Properties predicted by machine learning for real and hypothetical materials:

ML-r²SCAN+rVV10 and r²SCAN run on Sr2Ca2BiSbO [I4mm, no. 107] finished: elastic constant C11 = 105 GPa
ML-r2SCAN run on Al-Cd-Cu-Ag compound Al6CdCu2Ag3 [R3, no. 146] finished: elastic constant C11 = 156 GPa
ML-r2SCAN run on Mg3Cu3Ge2Si [P-62m, no. 189] finished: elastic constant C11 = 162 GPa
ML-r2SCAN run on Au-Ru-Ir-Al compound AuRuIrAl [F-43m, no. 216] finished: elastic constant C11 = 312 GPa